Predictions of a model fitted to DFT

| crystal | symmetry | case | theory | remark | result |
|---|---|---|---|---|---|
| amorphous Ga27Sb37Te28Se8 | - | - | ML-r2SCAN with HSE06's shift | a learned potential made the glass; this method failed a lab check | predicted optical band gap (Tauc) 0.55 eV |
| AuNb6Ta | Pm-3 | - | ML-r²SCAN | without LO-TO splitting | highest phonon wavenumber at q = 0 (without LO–TO splitting) 258 1/cm |
| Cs4Pr2Se3S4 | P2 | Se vacancy | ML-HSE06 | further charges may be stable; 4f levels left out | (0/-) defect level above the top of the valence band 1.57 eV |
| ScPd2AgZn2 | P-3m1 | - | ML-r²SCAN | - | compression modulus 121 GPa |
| amorphous 51SiO2·39BaO·10HfO2 | - | - | ML-r2SCAN+rVV10 | a learned potential made the glass | formation energy per atom (E_form) -3.25 eV per atom |
| ML Sb2Te3 supported on Sn(101) | - | - | ML-r2SCAN+rVV10 | - | work per unit area to rigidly separate the interface 0.44 J/m² |
| amorphous Y0.88P0.12O1.08N0.36 | - | - | ML-r2SCAN with HSE06's shift | a learned potential made the glass; this method failed a lab check | predicted optical band gap (Tauc) 3.68 eV |
| YGaF6 | R-3 | O on F's site | ML-r2SCAN with HSE06 band edges | further charges may be stable | (0/-) defect level above the top of the valence band 4.80 eV |
| O2Sr | P3121 | - | ML-HSE06 | - | ε_inf 2.80 |
| Fd-3m ZnAl2O4(100) on top of P42/nmc HfO2(101) | - | - | ML-r2SCAN+rVV10 with HSE06 band edges | - | valence-band edge of ZnAl2O4 above that of HfO2 -0.33 eV |
| La2NbO5 | I4/m | - | ML-HSE06 | - | total (electronic + ionic) dielectric constant 20.5 |
| CsS2Sm | R-3m | T = 300 K | ML-r2SCAN+rVV10 | - | lattice contribution to thermal conductivity in the isotopically pure limit 3.6 W/m·K |
| HgS2Zn | Pnma | - | ML-r2SCAN+rVV10 | - | compression modulus 60 GPa |
| Ag3P2S8Tl3 | P1 | N atom occupying a S lattice site | ML-r2SCAN with HSE06 band edges | further charges may be stable | (0/-) defect level above the top of the valence band 0.34 eV |
| amorphous Ga13Pb12Si57Te18 | - | - | ML-r2SCAN+rVV10 | a learned potential made the glass | mass density 4.65 g/cm^3 |
| Ba3SrCa2Se6 | Immm | - | ML-r2SCAN+rVV10 | - | me* 0.43 mₑ |
| Na3As | P63/mmc | (10-10) surface | ML-r2SCAN+rVV10 | - | ionization potential 2.74 eV |
| Pm-3n Mo3Ge(100) on a Cccm SrGa2Te4(010) substrate | - | - | ML-r2SCAN+rVV10 with HSE06 band edges | this method failed a lab check | n-type SBH -0.14 eV |
| Ba2Cu7S13Si2Ta | Cm | (20-1) facet | ML-RPBE | - | CH3 adsorption energy using the revised PBE functional of Hammer, Hansen and Nørskov 1.10 eV |
| TiN(001) on NaTaO3(001) (orthorhombic perovskite structure) | - | - | ML-r2SCAN+rVV10 with HSE06 band edges | - | n-type SBH -0.02 eV |
| Al2As4BeGe | I-42m | - | ML-r²SCAN | - | predicted Eg 1.00 eV |
| LaB6H2O11F | P21/m | - | ML-r2SCAN+rVV10 | - | me* 20.5 mₑ |
| Be3NSb | Pm-3m | N self-interstitial | ML-DD-RSH-CAM | further charges may be stable | (+/0) defect level above the top of the valence band 0.13 eV |
| amorphous Nb35Sn33Mo21La11 oxide | - | - | ML-r²SCAN | a learned potential made the glass | static dielectric constant 16.9 |
| film of P-3m1 Ho2O2Se(0001) on Fm-3m TaN(100) | - | - | ML-r2SCAN+rVV10 | this method failed a lab check | work of separation 1.79 J/m² |
| amorphous 89.2HfO2·8.2GeO2·2.6Al2O3 | - | - | ML-r²SCAN | a learned potential made the glass | static dielectric constant 17.7 |
| Sr3Au gate electrode on amorphous Al2O3, with 7 O/nm² at the interface | - | - | ML-r²SCAN | a learned potential made the glass | unrelaxed Wad 2.40 J/m² |
| Cu2GeS4Zn | I-42m | Cu-on-Zn antisite defect | ML-DD-RSH-CAM | further charges may be stable | (+/0) defect level above the top of the valence band 0.39 eV |
| Co | P63/mmc | dilute Y dopant | ML-r²SCAN | - | solution energy E_sol (elemental solute reference) 1.80 eV |
| amorphous Ge12S88 | - | - | an ML model of a learned potential | - | mass density 2.15 g/cm^3 |
| amorphous Zr45H32N23 at 2.656 g/cm³ | - | - | ML-r2SCAN+rVV10 | a learned potential made the glass | tensile modulus 189 GPa |
| BaN4Nb2 | Cc | Nb monovacancy, at the defect's most favorable μ limit | ML-r2SCAN with HSE06 band edges | further charges may be stable | formation energy (EF = Eg/2) 4.78 eV |